Learned estimates of DFT results for materials that may not exist (not first-principles results)

[ML-HSE06] HoO₃Rh perovskite: high-frequency dielectric constant ε∞ = 6.2
[ML-r²SCAN] Ba2LuCuO6 in R-3: ion-clamped dielectric constant (r²SCAN) = 7.8